Surrogate-model predictions

ML-estimated r2SCAN+rVV10 run on Pm-3m VIr3(100) on Ibam Na3AgO2(001) (remark: this method failed a lab check: work of separation) finished: work of separation per unit area = 1.99 J m-2
ML-estimated r2SCAN+rVV10 run on Pm-3m Ti3AlN(110) on Pm-3m YZn(110) finished: work of separation per unit area = 3.02 J m-2